We used a machine-learned model to estimate what the named method would give for every value below; these are not calculations or measurements. Some random noise has been added.

The work of separation after relaxation for the Ir(001)/antifluorite-type Na2O(111) interface with Cr at a coverage of 0.93 ML (remark: not checked against measurements), according to ML-predicted r2SCAN, is 1.6 J/m2.
The short answer is that the ML-predicted r2SCAN+rVV10 relaxed work of separation for the Ce(111)/ZrC(001) (rock salt structure) junction incorporating a sheet density of 2.7e14 B atoms per cm² (remark: this method has passed no lab check, and failed one on pairs that react) is 2.50 J/m².
If you need the work of adhesion (energy per area to part the interface into relaxed surfaces, leaving the impurity where the energy is lower) for the TiN(001)/HfO2(100) (polar orthorhombic hafnia structure) junction incorporating 1.2e15 atoms/cm² of N (remark: this method failed a lab check: a work of adhesion's change between two substrates), ML-predicted r2SCAN+rVV10 gives about 0.3 J/m².
With the ML-predicted r2SCAN+rVV10 functional, the interfacial work of separation (both surfaces relaxed, impurity retained by the one that binds it more strongly) for rutile-type MgF2(101) covered first with a sheet density of 1.4e15 H atoms per cm² and then with Be(0001) (remark: this method failed a lab check: a work of adhesion's change between two substrates) works out to 0.4 J/m².
In the ML-predicted r2SCAN description of the Pt(001)/SrHfO3(001) (orthorhombic perovskite structure) stack with a sheet density of 9.6e14 O atoms per cm² between the layers (remark: not checked against measurements), the relaxed work of separation (cost per unit area of detaching the film, with the impurity on the more favourable face) is about 0.7 J/m2.
ML-predicted r2SCAN+rVV10 predicts the relaxed separation work (lower of the values for leaving the impurity on the film or on the substrate) for anti-CdI2-type Ta2C(01-11) coated with Sr(111), with 5.0 atoms/nm² of N at the boundary (remark: this method has passed no lab check, and failed one on pairs that react) to be 2.0 J/m².
Checked the ML-predicted r2SCAN work of separation for the interface between Os(0001) and B-ended aluminium diboride-type TiB2(0001) containing 5.4e14 O atoms per square centimetre (remark: not checked against measurements) and got 0.95 J/m².
The ML-predicted r2SCAN+rVV10 functional places the impurity-modified work of separation for Cu(111) bonded to Li2SiO3(100) (lithium metasilicate structure) with S at a dose of 9.4e14 cm^-2 in between (remark: this method failed a lab check: a work of adhesion's change between two substrates) at 0.4 J/m2.
In this work, the relaxed interfacial work of separation for a film of Bi(0001) on zircon-type YVO4(100) with an amount of F equivalent to 2.00 ML at the interface (remark: not checked against measurements) at the ML-predicted r2SCAN level is 0.60 J/m2.
The ML-predicted r2SCAN+rVV10 relaxed separation energy per unit area for an overlayer of Pt(111) on YOF(0001) (rhombohedral oxyfluoride structure) with S at an areal density of 3.5 nm^-2 at the buried interface (remark: this method failed a lab check: a work of adhesion's change between two substrates) is 0.16 J/m2.
The ML-predicted r2SCAN work of separation (relaxed, with the impurity staying on whichever surface gives the lower energy) for the Au(111)/rutile-type OsO2(110) junction incorporating 8.5 atoms of F per square nanometre (remark: not checked against measurements) is about 1.2 J/m².
For a layer of Ru(0001) on a substrate of HfO2(-111) (baddeleyite structure) with S at a dose of 9.2e14 cm^-2 sandwiched between them (remark: this method failed a lab check: a work of adhesion's change between two substrates), the work of separation after relaxation expected from ML-predicted r2SCAN+rVV10 is 0.73 J/m².
